Learned estimates of DFT results for materials that may not exist (not calculations)

Li5FeF8 [Cmmm, #65] / ML-r2SCAN+U shifted to the HSE06 gap / refractive index at long wavelengths 1.449
Fe4Ti3O12 [P-3m1, #164] / ML-r2SCAN+U shifted to the HSE06 gap / refractive index at long wavelengths 2.32
Mg4HgS5 [C2/m, #12] / ML-r2SCAN+rVV10 shifted to the HSE06 gap / refractive index at long wavelengths 2.42
KGaBi4 [Pnma] / ML-r2SCAN+rVV10 shifted to the HSE06 gap / refractive index at long wavelengths 4.41
C16H18Cu3N2O18P4 [P-1, #2] / ML-r2SCAN+rVV10 shifted to the HSE06 gap / refractive index at long wavelengths 1.70
Cu2YAlS4 [I-4, #82] / ML-r2SCAN shifted to the HSE06 gap / refractive index at long wavelengths 2.45
Zn3Ti2O7 [Pbcn, #60] / ML-r2SCAN shifted to the HSE06 gap / refractive index at long wavelengths 2.20
In6MoO12 [R-3, #148] / ML-r2SCAN shifted to the HSE06 gap / refractive index at long wavelengths 2.22
SrBiBS4 [C2/m] / ML-r2SCAN shifted to the HSE06 gap / refractive index at long wavelengths 2.52
TiCrSbO6 [P42nm] / ML-r2SCAN+U shifted to the HSE06 gap / refractive index at long wavelengths 2.17
YVNpO6 [P-31c, #163] / ML-r2SCAN shifted to the HSE06 gap / refractive index at long wavelengths 2.20
Rb4ZrTe4 [P42/nmc] / ML-r2SCAN+rVV10 shifted to the HSE06 gap / refractive index at long wavelengths 2.08
Cs2NaAg3(CAs)6 [P212121, #19] / ML-r2SCAN shifted to the HSE06 gap / refractive index at long wavelengths 2.26
NaLiSrBr4 [Imma] / ML-r2SCAN+rVV10 shifted to the HSE06 gap / refractive index at long wavelengths 1.70
Cs2Lu2Ti3O10 [C2/c] / ML-r2SCAN+U shifted to the HSE06 gap / refractive index at long wavelengths 1.99
Cs3RuF6 [C2/m, #12] / ML-r2SCAN shifted to the HSE06 gap / refractive index at long wavelengths 1.546